Machine-learning estimates, not calculations

Ti-terminated Ti2GaC(0001) with a Rh(001) overlayer
functional: surrogate r2SCAN+rVV10
remark: this method has passed no lab check, and failed one on pairs that react
W_sep: 6.4 J/m2

I4/mmm MoSi2(110) on Fm-3m Rb2PtCl6(111)
functional: surrogate r2SCAN+rVV10
remark: this method failed a lab check: work of separation
W_sep: 0.77 J/m2

P6_3/mmc Tc(0001)/Fm-3m NiSi2(110)
functional: surrogate r2SCAN+rVV10
W_sep: 4.08 J/m2

P-31m Ta2N(11-2-1)/P4/mbm Hf3Si2(100)
functional: surrogate r2SCAN+rVV10
W_sep: 3.53 J/m2

Fd-3m LaNi2(111)/Pm-3m TiRu(111)
functional: surrogate r2SCAN+rVV10
W_sep: 3.41 J/m2

Pnnm NiSb2(010)/I4/mcm Cr5B3(101)
functional: surrogate r2SCAN+rVV10
W_sep: 2.68 J/m2

P-3m1 PtTe2(0001) on Pnnm Zr2Se(100)
functional: surrogate r2SCAN+rVV10
W_sep: 1.18 J/m2

P6/mmm VB2(10-12)/Pm-3m TmTl(100)
functional: surrogate r2SCAN+rVV10
W_sep: 3.59 J/m2